Estimates for ideal, clean interfaces

At the estimated r2SCAN+rVV10 level, NaCl-type ThSe(100) on cubic BaO(100) (remark: this method failed a lab check: work of separation) shows a separation work of 0.8 J/m^2.

At the estimated r2SCAN+rVV10 level, tetragonal CoPt(001) on cubic Yb(100) shows a separation work of 3.51 J/m^2.

At the estimated r2SCAN+rVV10 level, cubic ZnSe(110) on half-Heusler LiAlSi(100) shows a separation work of 1.07 J/m^2.

According to estimated r2SCAN+rVV10, cubic TbHg(110) on cubic Laves phase ZrW<sub>2</sub>(110) has a separation work of 3.41 J/m^2.